Machine-learning estimates, not calculations

estimated HSE06 gives the first-neighbour pair formed by one Ca atom in place of a host In atom and the Fe interstitial in bixbyite In2O3 (remark: shallow levels aren't counted) a ε(+2/+1) referenced to the valence band edge of 1.34 eV.
ML-estimated HSE06 predicts that the P_O-Sb_Al complex in α-Al2O3 (space group R-3c) (remark: shallow levels aren't counted) has a transition level above valence band (+1/-1) of 5.31 eV.